compound & space group & functional & remark & result \\
\hline
HfNiZn2 & R-3m & ML-DFT-r2SCAN & - & plasma frequency ω$_{p}$ 4.14 eV \\
amorphous Hf60Y40 oxynitride with 18% N & - & ML-r2SCAN+rVV10 & a learned potential made the glass & energy of formation ΔE$_{f}$ -3.40 eV atom⁻¹ \\